AlGaSb2(001) covered by ScPd by ML-r²SCAN → interfacial energy σ 0.21 J/m^2
HfNi2Ga on InP(110) by ML-r²SCAN → interfacial energy σ 0.34 J/m^2
Ge(001) covered by VPt2 by ML-r²SCAN → interfacial energy σ 0.50 J/m^2
ZnO(10-10) covered by ScNiGa2 by ML-r²SCAN → interfacial energy σ -1.88 J/m^2